Approximate values from a learned model for possibly hypothetical materials (not calculations).

CsHf₄N₅O [R3̄m], O interstitial, at the defect's most favorable μ limit / ML-r2SCAN with HSE06 band edges (remark: further charges may be stable) / formation energy with Fermi level in mid gap: 2.78 eV
Al₂InP₃ [Cc], Ag interstitial / an ML model of the study of a defect (r2SCAN, against HSE06's band edges) (remark: further charges may be stable) / defect's formation energy in mid-gap, under the growth that favours it: 1.93 eV